Machine-learning estimates, not calculations

ML-r²SCAN+rVV10 gives cubic yttrium dodecaboride (110) on rhombohedral RbDyO2(10-14) (remark: this method failed a lab check: work of separation) a work of separation W_sep of 1.4 J/m2.
ML-r²SCAN+rVV10 gives tetragonal copper dialuminide (110) on tetragonal PdHg(110) a work of separation W_sep of 2.5 J/m2.
ML-r²SCAN+rVV10 predicts that tetragonal SrTiN2(001) on rock-salt cadmium oxide (100) has a work of separation W_sep of 1.1 J/m2.
ML-r²SCAN+rVV10 predicts that tetragonal Hf3Te2(001) on Pu2C3-type yttrium sesquicarbide (100) has a work of separation W_sep of 1.1 J/m2.
ML-r²SCAN+rVV10 predicts that I4/mcm Mo2B(001) on P213 PdGa(100) has a work of separation W_sep of 3.6 J/m2.
ML-r²SCAN+rVV10 gives an aluminum(001)/calcite-type calcium carbonate (10−14) stack (remark: this method failed a lab check: a work of adhesion's change between two substrates) a work of separation W_sep of 0.5 J/m2.
ML-r²SCAN+rVV10 gives tetragonal tantalum phosphide (001) on cubic Laves phase PrPt2(111) a work of separation W_sep of 3.9 J/m2.
ML-r²SCAN+rVV10 gives orthorhombic Rb2P3(111) on cubic zirconia(111) a work of separation W_sep of 0.6 J/m2.
ML-r²SCAN+rVV10 gives tetragonal yttrium disilicide (001) on orthorhombic strontium pyroniobate (010) (remark: this method failed a lab check: work of separation) a work of separation W_sep of 0.5 J/m2.
ML-r²SCAN+rVV10 predicts that P-3m1 Sb2Te(0001) on P42/ncm AuI(001) (remark: this method failed a lab check: work of separation) has a work of separation W_sep of 0.2 J/m2.
ML-r²SCAN+rVV10 gives Pa-3 CuS2(100) on Cmc21 BaMgF4(010) (remark: this method failed a lab check: work of separation) a work of separation W_sep of 0.3 J/m2.
ML-r²SCAN+rVV10 predicts that rhombohedral ScAlCO(01-12) on orthorhombic SrCaSn(100) has a work of separation W_sep of 0.8 J/m2.
ML-r²SCAN+rVV10 predicts that Pmmn Cu3Sn(100) on P63/mmc Hf(10-11) has a work of separation W_sep of 3.4 J/m2.
ML-r²SCAN+rVV10 gives Ni(111) on Ta3N5(110) (pseudobrookite structure) (remark: this method failed its lab check) a work of separation W_sep of 2.2 J/m2.
ML-r²SCAN+rVV10 gives P4/mmm BaNb4O6(001) on P-3m1 TiSe2(0001) a work of separation W_sep of 1 J/m2.
ML-r²SCAN+rVV10 predicts that Im-3m W(110) on P4/mcc NbTe4(110) has a work of separation W_sep of 2.2 J/m2.
ML-r²SCAN+rVV10 predicts that tetragonal zirconium trialuminide (101) on rock-salt indium monotelluride (110) has a work of separation W_sep of 1.6 J/m2.
ML-r²SCAN+rVV10 predicts that rhombohedral antimony(0001) on trigonal Li2CeP2(0001) (remark: this method failed a lab check: work of separation) has a work of separation W_sep of 0.4 J/m2.
ML-r²SCAN+rVV10 gives α-Pt2Si(112) on cubic copper(I) iodide (100) (remark: this method failed a lab check: work of separation) a work of separation W_sep of 1 J/m2.
ML-r²SCAN+rVV10 gives orthorhombic ZrPtGe(100) on orthorhombic dimolybdenum carbide (010) a work of separation W_sep of 4.6 J/m2.
ML-r²SCAN+rVV10 gives Pnma CaSnO3(001) on P-4m2 Ga2AsP(112) [zincblende (110)] a work of separation W_sep of 1.4 J/m2.
ML-r²SCAN+rVV10 gives rhombohedral Pt3Te4(0001) on rhombohedral indium monoselenide (0001) (remark: this method failed a lab check: work of separation) a work of separation W_sep of 0.4 J/m2.
ML-r²SCAN+rVV10 gives rock-salt indium monotelluride (111) on hexagonal magnesium(0001) a work of separation W_sep of 0.9 J/m2.
ML-r²SCAN+rVV10 predicts that δ-Ni2Si(001) on pyrochlore calcium pyrotantalate (100) (remark: this method failed a lab check: work of separation) has a work of separation W_sep of 1 J/m2.
ML-r²SCAN+rVV10 gives cubic YMg(110) on orthorhombic scandium(III) sulfide (001) (remark: this method failed a lab check: work of separation) a work of separation W_sep of 1.7 J/m2.
ML-r²SCAN+rVV10 gives a silver(001)/rhombohedral trifluoride-type aluminum fluoride (11−20) stack (remark: this method failed a lab check: a work of adhesion's change between two substrates) a work of separation W_sep of 0.3 J/m2.
ML-r²SCAN+rVV10 gives orthorhombic Ag3Sn(001) on cubic cobalt monosilicide (100) a work of separation W_sep of 2 J/m2.
ML-r²SCAN+rVV10 predicts that Pnma NiGe(011) on Pmn21 Cu2MgSiSe4(010) (remark: this method failed a lab check: work of separation) has a work of separation W_sep of 0.7 J/m2.
ML-r²SCAN+rVV10 predicts that CsCl-type HoHg(110) on trigonal Sb2Te(0001) has a work of separation W_sep of 1.5 J/m2.
ML-r²SCAN+rVV10 gives tetragonal tin(100) on orthorhombic copper monotelluride (001) a work of separation W_sep of 0.5 J/m2.
ML-r²SCAN+rVV10 gives fcc aluminum(100) on orthorhombic RuGa2(001) (remark: this method failed a lab check: work of separation) a work of separation W_sep of 2.8 J/m2.
ML-r²SCAN+rVV10 predicts that α-CdP2(110) on orthorhombic ruthenium diphosphide (001) has a work of separation W_sep of 1.9 J/m2.